ML-r2SCAN meta-GGA predicts that Ti12Ga3Sb (Pmmm) has a plasma frequency of 2.43 eV.

ML-r2SCAN meta-GGA gives Y3Mg5Ag4Rh2 (P4mm, tetragonal) a plasma frequency of 4.45 eV.

ML-r2SCAN meta-GGA predicts that Ta8Fe9MoIr4 (R3m, rhombohedral) has a plasma frequency of 2.10 eV.

ML-r2SCAN meta-GGA predicts that Y2RhAs2 (P63/mmc, hexagonal) has a plasma frequency of 3.26 eV.

ML-r2SCAN meta-GGA gives PbMn4S8 (R-3m) a plasma frequency of 1.96 eV.

ML-r2SCAN, from the Fermi surface predicts that Ca2Ni2Mg (I4/mmm) has a mean plasma frequency of 4.04 eV.

ML-r2SCAN meta-GGA predicts that Y2AlGe3 (Fmmm, orthorhombic) has a plasma frequency of 4.48 eV.

ML-r2SCAN meta-GGA predicts that PdTe (Imm2, orthorhombic) has a plasma frequency of 4.31 eV.

ML-r2SCAN meta-GGA predicts that Ca2MnRh4Sn3 (P-4m2, tetragonal) has a plasma frequency of 2.64 eV.

ML-r2SCAN meta-GGA gives Tm2Hf6Al2Ni7Sn16 (R-3, rhombohedral) a plasma frequency of 2.34 eV.

ML-r2SCAN meta-GGA predicts that Zr2Au4Zn3Ge (P-4m2, tetragonal) has a plasma frequency of 4.07 eV.

ML-r2SCAN meta-GGA predicts that Ni3SbO6 (C2/m, monoclinic) has a plasma frequency of 1.05 eV.